ML-r2SCAN+rVV10 with HSE06 band edges gives a fcc Pt(111) contact to rhombohedral RbHoSe<sub>2</sub>(10-14), coincidence cell 2 (remark: this method failed a lab check; 4f levels left out) an electron barrier of 1.26 eV.
ML-HSE gives CaHf(PO4)2 [C2/m] an electronic permittivity of 2.78.
ML-r2SCAN+rVV10 gives Na<sub>2</sub>Pb<sub>2</sub>S<sub>3</sub> (10-17) [R-3m] a surface energy of 0.39 J/m2.
ML-r²SCAN predicts that Ti<sub>2</sub>Cu<sub>3</sub>Al [P6<sub>3</sub>/mmc] has an estimated band gap of 0.00 eV.
ML-r2SCAN+rVV10 with HSE06 band edges gives monolayer phosphorene on As(01-12) (remark: this method failed a lab check) an electron barrier of 0.61 eV.
ML-HSE06 on a learned potential's paths gives C migration by the vacancy mechanism in Zn3C2Se3 [I4/mmm] (charge: -2, path: the easiest) a migration barrier of 1.65 eV.
ML-r²SCAN gives Sc<sub>6</sub>Zn<sub>6</sub>Sn [Immm] a plasma frequency of 2.60 eV.
ML-r²SCAN predicts that LiTiPdGa [F-43m] (remark: without LO-TO splitting) has a highest zone-center phonon frequency of 402 cm-1.
ML-r2SCAN with HSE06's shift gives Ga<sub>52</sub>Ag<sub>14</sub>As<sub>34</sub> amorphous alloy (remark: a learned potential made the glass; this method failed a lab check) an estimated Tauc gap of 0.72 eV.
ML-HSE06 with spin–orbit coupling predicts that the interface of In<sub>0.5</sub>Ga<sub>0.5</sub>As with InAs<sub>0.5</sub>P<sub>0.5</sub> on a (001) GaAs substrate (remark: this method failed a lab check) has a hole barrier from the first layer into the second of 0.12 eV.
ML-r²SCAN predicts that ThGeC (001) [Imma] has a work function of 4.12 eV.
ML-r2SCAN+rVV10 gives the NiAl(110)/ML BiOCl contact a unrelaxed work of separation of 0.25 J/m².
ML-r2SCAN+rVV10 gives C<sub>5</sub>H<sub>8</sub>Br<sub>3</sub>GeNO [P2<sub>1</sub>/c] a mean electron effective mass of 2.54 m_e.
ML-HSE06 with spin–orbit coupling gives the interface of GaSb with In<sub>0.3125</sub>Al<sub>0.6875</sub>As<sub>0.75</sub>Sb<sub>0.25</sub> on a (001) InAs<sub>0.6875</sub>Sb<sub>0.3125</sub> substrate (remark: this method failed a lab check) a hole barrier from the first layer into the second of 0.48 eV.
ML-r²SCAN predicts that Zr<sub>5</sub>I<sub>3</sub> [P6<sub>3</sub>/mcm] has a mean linear thermal expansion at 300 K of 13.2 ppm/K.
ML-r2SCAN+rVV10 with HSE06 band edges predicts that monolayer MoSe2 on Ni(110) (remark: this method failed a lab check) has an electron barrier of 0.78 eV.